Machine-learning estimates, not calculations

{"formula": "I4/mcm CoSn2(110) on P4/nmm Ta2Se(001)", "xc": "ML-predicted r²SCAN+rVV10", "separation work [J/m^2]": 0.5}
{"formula": "HfO₂(010) [Pbca] covered by β-Ta₂N(101̄0)", "xc": "ML-predicted r²SCAN+rVV10", "remark": "this method failed a lab check: work of separation", "separation work [J/m^2]": 3.3}
{"formula": "tetragonal NbPd₃(101) covered by δ-Ni₂Si(001)", "xc": "ML-predicted r²SCAN+rVV10", "separation work [J/m^2]": 4.9}
{"formula": "rhombohedral Ga₂O₃(011̄2) covered by L12 ScRh₃(110)", "xc": "ML-predicted r²SCAN+rVV10", "remark": "this method failed a lab check: work of separation", "separation work [J/m^2]": 2.4}
{"formula": "orthorhombic GeS(100) covered by SiC(110) [F4̄3m]", "xc": "ML-predicted r²SCAN+rVV10", "separation work [J/m^2]": 2}
{"formula": "Fm-3m Cu(100) on Cmcm AgCuS(010)", "xc": "ML-predicted r²SCAN+rVV10", "remark": "this method failed a lab check: work of separation", "separation work [J/m^2]": 2.1}
{"formula": "Pb(001) in contact with Sr-terminated orthorhombic perovskite-type SrZrO₃(101)", "xc": "ML-predicted r²SCAN+rVV10", "remark": "this method failed a lab check: a work of adhesion's change between two substrates", "ideal work of separation (W_sep) [J/m^2]": 0.6}
{"formula": "α-V₃S(110) covered by hexagonal Ti₂GaC(0001)", "xc": "ML-predicted r²SCAN+rVV10", "separation work [J/m^2]": 3.8}
{"formula": "Pm-3m MgAg(111) on Fm-3m Th(111)", "xc": "ML-predicted r²SCAN+rVV10", "separation work [J/m^2]": 2.1}
{"formula": "SiC(111)B [F4̄3m] covered by rhombohedral Pt₃Te₄(0001)", "xc": "ML-predicted r²SCAN+rVV10", "remark": "this method failed a lab check: work of separation", "separation work [J/m^2]": 0.8}
{"formula": "monoclinic Pd₅B₂(201) covered by hexagonal Tm(101̄0)", "xc": "ML-predicted r²SCAN+rVV10", "separation work [J/m^2]": 3.8}
{"formula": "AgMg(110) in contact with TiAl-terminated antiperovskite-type Ti₃AlN(001)", "xc": "ML-predicted r²SCAN+rVV10", "remark": "this method has passed no lab check, and failed one on pairs that react", "ideal work of separation (W_sep) [J/m^2]": 2.1}